Surrogate-model predictions

Substitutional F on the O site adjacent to substitutional Nb on the Y site in cubic yttrium(III) oxide (space group Ia-3, No. 206) was studied in surrogate HSE06 (remark: shallow levels aren't counted), where its (2+/3+) CTL above the VBM equals 3.2 eV. Within surrogate HSE06, substitutional Ba on the Al site adjacent to substitutional Zr on the Al site in α-aluminium oxide (remark: shallow levels aren't counted) is found to have a (0/+) CTL above the VBM of 1.19 eV. Within ML-predicted HSE06, substitutional Li on the Hf site adjacent to substitutional W on the Hf site in monoclinic hafnium dioxide (space group P21/c, No. 14) (remark: shallow levels aren't counted) is found to have a (2-/-) CTL above the VBM of 3.61 eV. Within ML-estimated HSE06, W on Ge's site next to interstitial Cl in rutile GeO2 (space group P42/mnm) (remark: shallow levels aren't counted) is found to have a (+/3+) CTL above the VBM of 2.08 eV. Ta on Zr's site next to interstitial Na in monoclinic ZrO2 (space group P21/c) was studied in ML-predicted HSE06 (remark: shallow levels aren't counted), where its (0/+) CTL above the VBM equals 4.93 eV. Fe on Be's site next to a vacancy of Be in wurtzite BeO (space group P63mc) was studied in surrogate HSE06 (remark: shallow levels aren't counted), where its (3-/2-) CTL above the VBM equals 8.76 eV. Within ML-estimated HSE06, substitutional In on the Mg site adjacent to substitutional Y on the Mg site in rocksalt magnesia (remark: shallow levels aren't counted) is found to have a (-/0) CTL above the VBM of 6.39 eV. Substitutional S on the Ge site adjacent to substitutional S on the Si site in zincblende Si0.5Ge0.5 (space group F-43m, No. 216) (an ordered alloy) was studied in ML-HSE06 (remark: shallow levels aren't counted), where its (+/2+) CTL above the VBM equals 0.67 eV. Within estimated HSE06, substitutional C on the Si site adjacent to substitutional Y on the Si site in β-trisilicon tetranitride (remark: shallow levels aren't counted) is found to have a (3-/2-) CTL above the VBM of 4.72 eV. K on Si's site next to interstitial Fe in alpha-quartz SiO2 (space group P3221) was studied in estimated HSE06 (remark: shallow levels aren't counted), where its (2-/-) CTL above the VBM equals 4.04 eV. N on C's site next to interstitial Mn in 4H-SiC (space group P63mc) was studied in ML-estimated HSE06 (remark: shallow levels aren't counted), where its (+/2+) CTL above the VBM equals 1.44 eV. Substitutional Hf on the Zn site adjacent to substitutional Mg on the Zn site in cubic zinc(II) sulfide was studied in estimated HSE06 (remark: shallow levels aren't counted), where its (+/2+) CTL above the VBM equals 2.48 eV. A Ga interstitial adjacent to an interstitial Mn atom in hexagonal gallium(III) nitride was studied in ML-HSE06 (remark: shallow levels aren't counted), where its (4+/5+) CTL above the VBM equals 0.56 eV. Substitutional Hf on the Ti site adjacent to substitutional Si on the O site in anatase (titania) was studied in ML-HSE06 (remark: shallow levels aren't counted), where its (0/2+) CTL above the VBM equals 2.99 eV. Within ML-HSE06, Cr at a substitutional site adjacent to an interstitial H atom in diamond-cubic germanium (space group Fd-3m, No. 227) (remark: shallow levels aren't counted) is found to have a (-/+) CTL above the VBM of 0.44 eV. Ag at a substitutional site adjacent to Ti at a substitutional site in diamond (carbon) was studied in ML-predicted HSE06 (remark: shallow levels aren't counted), where its (-/0) CTL above the VBM equals 2 eV.